B$_{5}$H$_{12}$BrNO (space group P2$_{1}$/m)
functional: ML-r²SCAN+rVV10
hole mass parallel to the c-axis: 6.3 m_0

Sc$_{5}$Ti$_{2}$O$_{12}$ (space group C2/m), neutral vacancy on the O sublattice, O-rich
functional: ML-r²SCAN
defect formation energy without geometry optimisation: 1.96 eV

SrO(TeO$_{3}$) (space group P2$_{1}$/c)
functional: ML-HSE
R (below E$_{g}$): 0.080

Rb2HgPdF6 (space group C2/c)
functional: ML-r²SCAN shifted to the HSE06 gap
refractive index along the c axis at 589 nm: 1.77